Estimated by a model fitted to DFT

Q: What does ML-estimated r²SCAN+rVV10 give for LaMg(110) with a SrNbO3(010) overlayer?
A: The work of separation is 1.66 J m⁻².

Task: estimate the ML-estimated r²SCAN+rVV10 result for the baddeleyite-type ZrO2(001)/CuZn(110) interface (remark: this method failed a lab check: a work of adhesion's change between two substrates).
Answer: work of separation 0.89 J m⁻²

Task: estimate the ML-estimated r²SCAN+rVV10 result for ZnTe(100) with a BaAgP(10-10) overlayer.
Answer: work of separation 0.98 J m⁻²

Task: estimate the ML-estimated r²SCAN+rVV10 result for P63/mmc CuS(0001) on Pnma LaCrO3(110) (remark: this method failed a lab check: work of separation).
Answer: work of separation 1.2 J m⁻²

Q: What does ML-estimated r²SCAN+rVV10 give for Pm-3m MgAu(100) on Pm-3m MgAg(100)?
A: The work of separation is 2.85 J m⁻².

Q: What does ML-estimated r²SCAN+rVV10 give for the corundum-type In2O3(11−20)/Re(0001) interface (remark: this method failed a lab check: a work of adhesion's change between two substrates)?
A: The work of separation is 2.46 J m⁻².

Task: estimate the ML-estimated r²SCAN+rVV10 result for Cmcm NiB(010) on Pm-3n Nb3Sn(110).
Answer: work of separation 3.87 J m⁻²

Task: estimate the ML-estimated r²SCAN+rVV10 result for Mg(10-10) with a Pd13Te3(111) overlayer.
Answer: work of separation 3.22 J m⁻²

Task: estimate the ML-estimated r²SCAN+rVV10 result for Im-3m Nb(110) on P63/mmc BaNiO3(11-20) (remark: this method failed a lab check: work of separation).
Answer: work of separation 4.73 J m⁻²

Q: What does ML-estimated r²SCAN+rVV10 give for LiCl(100) with a TiAl(101) overlayer (remark: this method failed a lab check: work of separation)?
A: The work of separation is 0.41 J m⁻².

Task: estimate the ML-estimated r²SCAN+rVV10 result for Fm-3m LiI(111) on C2221 Y3TaO7(110).
Answer: work of separation 0.96 J m⁻²

Task: estimate the ML-estimated r²SCAN+rVV10 result for Ge(110) with a CaAg(111) overlayer (remark: this method failed a lab check: work of separation).
Answer: work of separation 1.93 J m⁻²